Machine-learning estimates, not calculations

Compound; Method; Remark; Result
orthorhombic ScGe(111)/tetragonal In(001); surrogate r²SCAN+rVV10; -; work of separation per unit area 1.3 J/m2
rhombohedral MoS2(0001)/cubic Si(110); surrogate r²SCAN+rVV10; -; work of separation per unit area 0.4 J/m2
cubic Co(110)/cubic SmRh(100); surrogate r²SCAN+rVV10; -; work of separation per unit area 4.1 J/m2
P4/mmm FePt(001) on Fm-3m RbF(100); surrogate r²SCAN+rVV10; this method failed a lab check: work of separation; work of separation per unit area 0.2 J/m2
I41md TaP(001) on I4/m Ta4N5(100); surrogate r²SCAN+rVV10; -; work of separation per unit area 3.6 J/m2
Fm-3m Rh2P(110) on R3c BiAlO3(11-20); surrogate r²SCAN+rVV10; this method failed a lab check: work of separation; work of separation per unit area 1.5 J/m2
Ir(111) on LaB6(111) (calcium hexaboride structure); surrogate r²SCAN+rVV10; this method has passed no lab check, and failed one on pairs that react; interface separation energy 3.3 J/m2
cubic K(100)/cubic LaSn3(110); surrogate r²SCAN+rVV10; -; work of separation per unit area 0.9 J/m2
Pnma Cr3C2(001) on Fm-3m YP(100); surrogate r²SCAN+rVV10; -; work of separation per unit area 2.6 J/m2
Fm-3m Pd(110) on Pbam Bi2Al4O9(001); surrogate r²SCAN+rVV10; this method failed a lab check: work of separation; work of separation per unit area 1 J/m2
Fm-3m Yb(100) on I4/m Hf5Te4(110); surrogate r²SCAN+rVV10; -; work of separation per unit area 1.3 J/m2
cubic Nb(110)/hexagonal Hf5Si3(10-10); surrogate r²SCAN+rVV10; -; work of separation per unit area 4.2 J/m2
orthorhombic SrRuO3(010)/cubic BaSnO3(110); surrogate r²SCAN+rVV10; this method failed a lab check: work of separation; work of separation per unit area 1.6 J/m2
cubic ScAl3(100)/tetragonal Ta2Ni(101); surrogate r²SCAN+rVV10; -; work of separation per unit area 4.2 J/m2
monoclinic ZrTe3(001)/orthorhombic MoO3(100); surrogate r²SCAN+rVV10; this method failed a lab check: work of separation; work of separation per unit area 0.3 J/m2
Cmmm CdUO4(010) on C2/m AlNbO4(001); surrogate r²SCAN+rVV10; -; work of separation per unit area 0.9 J/m2
cubic Al(111)/hexagonal NbN(10-10); surrogate r²SCAN+rVV10; -; work of separation per unit area 2.1 J/m2
hexagonal Mo2GaC(10-12)/orthorhombic TaB(010); surrogate r²SCAN+rVV10; -; work of separation per unit area 4.5 J/m2
tetragonal ZrH2(101)/hexagonal WN(10-10); surrogate r²SCAN+rVV10; -; work of separation per unit area 2.6 J/m2
cubic Cu3Au(111)/cubic Co(110); surrogate r²SCAN+rVV10; -; work of separation per unit area 3.2 J/m2
orthorhombic WP2(010)/rhombohedral KBiS2(11-20); surrogate r²SCAN+rVV10; this method failed a lab check: work of separation; work of separation per unit area 0.5 J/m2
RuAl(110)–La2SiO5(100) (X1 oxyorthosilicate structure) interface; surrogate r²SCAN+rVV10; this method failed a lab check: a work of adhesion's change between two substrates; interface separation energy 1.1 J/m2
tetragonal Hf2Si(211)/orthorhombic KNbO3(100); surrogate r²SCAN+rVV10; this method failed a lab check: work of separation; work of separation per unit area 0.6 J/m2
cubic ScPt(111)/orthorhombic ZrGeTe4(010); surrogate r²SCAN+rVV10; this method failed a lab check: work of separation; work of separation per unit area 1.5 J/m2